InAlAs (In content 81.25%)/InAsP (P content 37.5%) heterostructure, strained to GaSb (001) by ML-HSE06+SOC (remark: this method failed a lab check) → valence band step from InAs0.625P0.375 to In0.8125Al0.1875As 0.04 eV
PdAu2In (Fm-3m) by ML-DFT (r2SCAN) → estimated band gap E_g 0.00 eV